Formula; Symmetry; Theory; DOS effective mass m*_DOS (holes) [mₑ]
HfCsP2S6; P21/c; ML-r²SCAN+rVV10; 5.6
Tl2Cr2O7; Fd-3m; ML-r²SCAN+U; 5.3
ScLiI2Br2; P43212; ML-r²SCAN+rVV10; 2.16
Gd2Po2ClF; P1; ML-r²SCAN+rVV10; 1.07
CdZn2TeIO8; P1; ML-DFT (r2SCAN); 8.0
Be3Si2O9H4; P31m; ML-r²SCAN+rVV10; 7.0
CsPbO6I; P1; ML-DFT (r2SCAN); 15.9
LiAcB2O6; P21/c; ML-DFT (r2SCAN); 6.8
sodium copper gold oxide Na3Cu2AuO6; C2/m; ML-r²SCAN+U; 6.6
RbNF6; R-3m; ML-DFT (r2SCAN); 13.5
rubidium lithium phosphide RbLi2P; Pmmn; ML-r²SCAN+rVV10; 1.85
sodium barium tantalum oxide NaBa2Ta5O15; P4bm; ML-DFT (r2SCAN); 4.6
sodium thallium bromide NaTl4Br5; C2/m; ML-r²SCAN+rVV10; 1.16
lanthanum palladium sulfide La2PdS5; P-1; ML-r²SCAN+rVV10; 2.76
Ba2RuF8; C2/m; ML-DFT (r2SCAN); 22.8
C10H4Mg2O7S; P-1; ML-r²SCAN+rVV10; 10.3